Q: What does ML-HSE06+SOC give for InAs0.875Sb0.125/In0.9375Al0.0625As0.625P0.375 on InP(001)?
A: The estimated second layer's gap is 0.83 eV.

Q: What does ML-HSE06+SOC give for the junction between In₀.₄₃₇₅Al₀.₂₅Ga₀.₃₁₂₅P and In₀.₂₅Al₀.₇₅As₀.₁₈₇₅P₀.₈₁₂₅ on GaAs₀.₆₂₅P₀.₃₇₅(001)?
A: The estimated second layer's gap is 2.09 eV.

Q: What does ML-HSE06+SOC give for the junction between GaAsSb (Sb fraction 0.875) and InAlAs (In fraction 0.6875) on InP(110)?
A: The estimated second layer's gap is 1.02 eV.

Task: estimate the ML-HSE06+SOC result for the junction between Al₀.₇₅Ga₀.₂₅As₀.₃₁₂₅P₀.₅₆₂₅Sb₀.₁₂₅ and SiGe (Ge fraction 0.59375) on Ge(110).
Answer: estimated second layer's gap 0.92 eV

Q: What does ML-HSE06+SOC give for the junction between SiSn (Sn fraction 0.125) and InAlP (In fraction 0.25) on Si₀.₂₅Ge₀.₇₅(001)?
A: The estimated second layer's gap is 1.92 eV.

Q: What does ML-HSE06+SOC give for MgO/Cd0.1875Zn0.8125O on Mg0.0625Zn0.9375O(0001)?
A: The estimated second layer's gap is 1.96 eV.

Task: estimate the ML-HSE06+SOC result for the junction between AlGaP (Al fraction 0.6875) and ZnSTe (Te fraction 0.5625) on GaAs(001).
Answer: estimated second layer's gap 1.97 eV

Task: estimate the ML-HSE06+SOC result for the junction between AlAsSb (Sb fraction 0.25) and AlPSb (Sb fraction 0.6875) on InP(001).
Answer: estimated second layer's gap 1.30 eV

Q: What does ML-HSE06+SOC give for the junction between In₀.₁₈₇₅Al₀.₁₂₅Ga₀.₆₈₇₅P and AlGaAs (Al fraction 0.6875) on GaAs(001)?
A: The estimated second layer's gap is 1.96 eV.

Q: What does ML-HSE06+SOC give for Si0.40625Sn0.59375/Si on Si0.59375Ge0.40625(001)?
A: The estimated second layer's gap is 0.89 eV.

Task: estimate the ML-HSE06+SOC result for the junction between InGaN (In fraction 0.125) and MgZnO (Mg fraction 0.375) on GaN(0001).
Answer: estimated second layer's gap 3.51 eV

Q: What does ML-HSE06+SOC give for the junction between SiGe (Ge fraction 0.25) and SiGe (Ge fraction 0.75) on Si₀.₅Ge₀.₅(110)?
A: The estimated second layer's gap is 0.79 eV.